Throughout this document, values are a machine-learned model's estimates of what the named functional would produce, not calculations or measurements. Some random noise has been added.

[estimated r2SCAN] The segregation energy (final minus initial energy as the dopant leaves the semiconductor interior for the best interface site) for an extra H atom between lattice sites at the interface that Si(111) forms with Cr (remark: an idealized interface) is -1.4 eV.
The entry for O substituting for Te immediately neighbouring a single H atom replacing Te in zinc-blende CdTe records the estimated HSE06 neutral-pair binding energy as 0.5 eV.
For the Ru/SiGe(001) interface with the Mn interstitial (remark: an idealized interface), the best-site segregation energy (interface minus semiconductor interior) expected from estimated r2SCAN is about -2.69 eV.
In the case of a film of Ni(111) on PtCoO2(01-12) (delafossite structure) with a sheet density of 7.2e14 Cl atoms per cm² at the interface (remark: this method has passed no lab check, and failed one on pairs that react), the work of separation (relaxed, with the impurity staying on whichever surface gives the lower energy) from estimated r2SCAN+rVV10 is 0.6 J/m².
What does estimated r2SCAN+rVV10 give for the relaxed separation work of the Na(110)-on-Ru-ended RuSi(111) (caesium chloride structure) interface carrying 8.2 B atoms per square nanometre (remark: this method has passed no lab check, and failed one on pairs that react)? about 1.7 J/m².
Estimated defect-pair binding energy (all species neutral, positive for attraction) for BAs (F-43m) containing one Au atom in an interstitial position and H substituting for As as nearest neighbours (estimated HSE06): 4.6 eV.
What does estimated r2SCAN give for the best-site segregation energy (interface minus semiconductor interior) of the amorphous Zr0.7La0.3O1.85/Si(001) interface with one Bi atom in place of a host Si atom (remark: an idealized interface; a learned potential made the glass)? about -0.8 eV.
The estimated r2SCAN+rVV10 number for the work of separation (relaxed, with the impurity staying on whichever surface gives the lower energy) of the Re(0001)/TaN-ended ε-TaN-type TaN(11-21) interface after the addition of C at an areal density of 6.7 nm^-2 (remark: this method has passed no lab check, and failed one on pairs that react) is 3.31 J/m².
Going by estimated r2SCAN, the segregation energy (energy change on moving the dopant from inside the semiconductor to its most stable interface site) for substitutional Se located at the Si(110)/Al boundary (remark: an idealized interface) should be -2.52 eV.
